Approximate values from a learned model for materials that may not exist (not first-principles results):

Crystal  Symmetry  System  Functional  Remark  Result
Hg1 Te3 Zn2  C2, #5  -  ML-r2SCAN meta-GGA  without LO-TO splitting  top zone-centre optical mode 181 cm^-1
Mg2 Pd3 Zn1 (10-14) surface  R-3m, #166  -  ML-r2SCAN meta-GGA  -  workfunction 4.03 eV
Si0.25Ge0.75/Si0.375Ge0.625 on Si0.875Ge0.125(001)  -  -  ML-HSE06 + spin-orbit coupling  this method failed a lab check  conduction band offset Ec(second layer) − Ec(first layer) -0.05 eV
Be1 Hg5 S6 (010) surface  Cm, #8  -  ML-r2SCAN meta-GGA  -  IP 5.93 eV
interface of GaAsP (P fraction 0.25) with Al0.1875Ga0.8125P0.875Sb0.125, strained to AlP (001)  -  -  ML-HSE06 + spin-orbit coupling  this method failed a lab check  conduction band offset Ec(second layer) − Ec(first layer) -0.17 eV
interface of InGaSb (In fraction 0.5625) with In0.8125Al0.1875As0.3125Sb0.6875, strained to GaSb (001)  -  -  ML-HSE06 + spin-orbit coupling  this method failed a lab check  valence band offset Ev(first layer) − Ev(second layer) 0.25 eV
Hf1 O12 P3 W1  R-3, #148  -  ML-HSE06 hybrid DFT  -  high-frequency relative permittivity 3.04
Li2Sn2TeSe2  R-3m  interstitial Se  ML-HSE06 hybrid DFT  further charges may be stable  (0/+1) thermodynamic transition level above the valence band edge 0.08 eV